{"compound": "Ga3Al5", "space_group": "Cmmm", "method": "ML-r²SCAN", "resistivity times mean free path along best axis [×10⁻¹⁶ Ω m²]": 6.17}